Machine-learning estimates, not calculations

At the ML-predicted r2SCAN+rVV10 level, Li(100) on a Cs2P3(100) substrate (remark: this method failed a lab check: work of separation) shows a work of separation W_sep of 0.45 J m-2. According to ML-predicted r2SCAN+rVV10, R-3m PtCoO2(01-12) on Fm-3m LiI(100) (remark: this method failed a lab check: work of separation) has a work of separation W_sep of 0.69 J m-2. According to ML-predicted r2SCAN+rVV10, Al(100) on a MgTe(10-10) substrate (remark: this method failed a lab check: work of separation) has a work of separation W_sep of 0.53 J m-2. At the ML-predicted r2SCAN+rVV10 level, PbS(110) on a CdSnAs2(110) substrate shows a work of separation W_sep of 0.91 J m-2. According to ML-predicted r2SCAN+rVV10, I-42d MgSiAs2(001) on P-3m1 CaMg2As2(10-11) has a work of separation W_sep of 0.71 J m-2. According to ML-predicted r2SCAN+rVV10, MgAu(100) on an AlN(11-20) substrate (remark: this method failed a lab check: work of separation) has a work of separation W_sep of 1.71 J m-2. According to ML-predicted r2SCAN+rVV10, monoclinic BiVO4(11-1) on a TeO3(01-12) substrate has a work of separation W_sep of 0.76 J m-2. According to ML-predicted r2SCAN+rVV10, R-3m Sr2NBr(0001) on I4/mmm Bi2O2Te(112) has a work of separation W_sep of 0.39 J m-2. According to ML-predicted r2SCAN+rVV10, Cu(001) deposited on baddeleyite-type HfO2(111) (remark: this method failed a lab check: a work of adhesion's change between two substrates) has a work of separation W_sep of 1.07 J m-2. At the ML-predicted r2SCAN+rVV10 level, Pt2Ge3(100) on a PrMg(110) substrate shows a work of separation W_sep of 2.9 J m-2. At the ML-predicted r2SCAN+rVV10 level, LaRh2(100) on a Nb3Te(100) substrate shows a work of separation W_sep of 4.31 J m-2. According to ML-predicted r2SCAN+rVV10, Co2MnSn(110) on a TaN(10-10) (P-62m) substrate has a work of separation W_sep of 3.52 J m-2. According to ML-predicted r2SCAN+rVV10, NbPd3(112) on a TeO2(100) substrate (remark: this method failed a lab check: work of separation) has a work of separation W_sep of 2 J m-2. According to ML-predicted r2SCAN+rVV10, Nb6C5(11-1) on a BaGeO3(001) substrate (remark: this method failed a lab check: work of separation) has a work of separation W_sep of 1.31 J m-2. At the ML-predicted r2SCAN+rVV10 level, FeAs2(010) on a Cu3AsS4(110) substrate shows a work of separation W_sep of 0.76 J m-2. At the ML-predicted r2SCAN+rVV10 level, SmRh(111) on a Pt2B(0001) substrate shows a work of separation W_sep of 3.58 J m-2. According to ML-predicted r2SCAN+rVV10, PdGa(110) on a SrTl(100) substrate has a work of separation W_sep of 2.23 J m-2. According to ML-predicted r2SCAN+rVV10, Ca4As2O(101) on a PbTe(111) substrate has a work of separation W_sep of 0.99 J m-2. According to ML-predicted r2SCAN+rVV10, P6/mmm YCu5(10-10) on Fddd InOF(100) (remark: this method failed a lab check: work of separation) has a work of separation W_sep of 3.57 J m-2. At the ML-predicted r2SCAN+rVV10 level, BaNbO3(110) on a ScPd3(100) substrate shows a work of separation W_sep of 1.72 J m-2. At the ML-predicted r2SCAN+rVV10 level, DyH2(110) on a HfN(100) substrate shows a work of separation W_sep of 1.62 J m-2. At the ML-predicted r2SCAN+rVV10 level, Sr(111) deposited on Ti-terminated Ti5Si3(10−11) (remark: this method has passed no lab check, and failed one on pairs that react) shows a work of separation W_sep of 1.75 J m-2. According to ML-predicted r2SCAN+rVV10, SrAs(10-10) on a SrBiO3(010) substrate has a work of separation W_sep of 2.18 J m-2. According to ML-predicted r2SCAN+rVV10, ScAlN2(010) [wurtzite (10-10)] on a NaHF2(01-12) substrate has a work of separation W_sep of 1.46 J m-2. At the ML-predicted r2SCAN+rVV10 level, ErMg(100) on a LiZn(111) substrate shows a work of separation W_sep of 1.72 J m-2. At the ML-predicted r2SCAN+rVV10 level, AgMg(110) on SnO2-ended BaSnO3(001) (cubic perovskite structure) (remark: this method failed a lab check: a work of adhesion's change between two substrates) shows a work of separation W_sep of 2.07 J m-2. According to ML-predicted r2SCAN+rVV10, Li(110) on Sn-ended Ti2SnC(0001) (211 MAX structure) (remark: this method has passed no lab check, and failed one on pairs that react) has a work of separation W_sep of 2.28 J m-2. At the ML-predicted r2SCAN+rVV10 level, NbSe2(0001) on an AgScSe2(10-12) substrate (remark: this method failed a lab check: work of separation) shows a work of separation W_sep of 0.43 J m-2. According to ML-predicted r2SCAN+rVV10, AuSn(10-11) on a RuO2(110) substrate has a work of separation W_sep of 1.75 J m-2. At the ML-predicted r2SCAN+rVV10 level, Ag2SeO4(011) on a ZnGa2O4(110) substrate shows a work of separation W_sep of 1.08 J m-2. At the ML-predicted r2SCAN+rVV10 level, I-42m V3S(100) on Immm Nb3B4(001) shows a work of separation W_sep of 4.7 J m-2. At the ML-predicted r2SCAN+rVV10 level, tetragonal MoO2(100) on a CdAs2O6(10-11) substrate (remark: this method failed a lab check: work of separation) shows a work of separation W_sep of 0.26 J m-2.